Estimated by a model fitted to DFT

ferroelectric orthorhombic HfO2, N–Ta complex (N_i–Ta_Hf)
functional: ML-estimated HSE
complex binding energy (> 0 is attractive) for Ta_Hf^{-} + N_i^{-} ⇌ (Ta_Hf–N_i)^{2-}: 0.4 eV

wurtzite AlN, Ti–Fe complex (Ti_Al–Fe_Al)
functional: ML-estimated HSE
complex binding energy (> 0 is attractive) for Fe_Al^{0} + Ti_Al^{+} ⇌ (Fe_Al–Ti_Al)^{+}: 0.05 eV

4H-SiC, Sc–Mg complex (Sc_Si–Mg_C)
functional: ML-estimated HSE
complex binding energy (> 0 is attractive) for Mg_C^{2-} + Sc_Si^{-} ⇌ (Mg_C–Sc_Si)^{3-}: -1.1 eV

c-In2O3, W–C complex (W_In–C_In)
functional: ML-predicted HSE
complex binding energy (> 0 is attractive) for C_In^{+} + W_In^{3+} + 3 e⁻ ⇌ (C_In–W_In)^{+}: 0.89 eV

diamond cubic Si (#227), Pd–La complex (Pd_Si–La_Si)
functional: ML-HSE
complex binding energy (> 0 is attractive) for Fermi level in the middle of the gap: 1.45 eV

monoclinic ZrO2 (#14), Ni–Cu complex (Ni_i–Cu_i)
functional: ML-HSE
complex binding energy (> 0 is attractive) for Cu_i^{2+} + Ni_i^{+} ⇌ (Cu_i–Ni_i)^{3+}: -0.09 eV